Crystal  Symmetry  Functional  Remark  Highest phonon wavenumber at q = 0 (without LO–TO splitting) [cm^-1]
Ruddlesden–Popper La2Ag2Ti3O10  -  ML-DFT (r2SCAN)  without LO-TO splitting  855
Ca2BiTaO6  P-1, triclinic  ML-DFT (r2SCAN)  without LO-TO splitting  778
Ba2Gd2Zn2Ti2O11  Pmc21, orthorhombic  ML-r2SCAN+U  without LO-TO splitting  754
Cs2Al2GeSeO9  P21/m, monoclinic  ML-hybrid DFT (HSE06)  without LO-TO splitting  970
Ru2Ge  Pnma, orthorhombic  ML-DFT (r2SCAN)  without LO-TO splitting  271
Ba4LaMo2O12  R-3m, rhombohedral  ML-DFT (r2SCAN)  without LO-TO splitting  820
strontium tungstate  I41/a, tetragonal  ML-DFT (r2SCAN)  without LO-TO splitting  932
Sc2CdGa2GeWN8  Pmn21  ML-r2SCAN+rVV10  without LO-TO splitting  877
CaCoSbO5  C2/c  ML-r2SCAN+U  without LO-TO splitting  807
Pa3Mn3Nb2V3P2  P-42m, tetragonal  ML-DFT (r2SCAN)  without LO-TO splitting  345
Ba3Ti9GaCo2N16  P42/nnm  ML-DFT (r2SCAN)  without LO-TO splitting  848
K3TcO2(SiN)4  P-1, triclinic  ML-DFT (r2SCAN)  without LO-TO splitting  1131